crystal  space group  case  functional  remark  result
triclinic InTbSiO<sub>5</sub>  P-1  (010) surface plane  ML-r²SCAN  4f levels left out  valence band maximum below the vacuum level 6.96 eV
trigonal Ti<sub>2</sub>CSe<sub>2</sub>  P-3m1  -  ML-r²SCAN  -  rigidity modulus 26.8 GPa
tetragonal NbAs(001)/cubic Mg<sub>2</sub>Ge(110), lattice match 3  -  -  ML-r2SCAN+rVV10  this method failed a lab check  work of separation 2.68 J m⁻²
triclinic Ni<sub>3</sub>In<sub>2</sub>AlSc<sub>3</sub>S<sub>12</sub>  P-1  -  ML-r2SCAN+rVV10  without LO-TO splitting  ω<sub>max</sub>(Γ) 419 cm^-1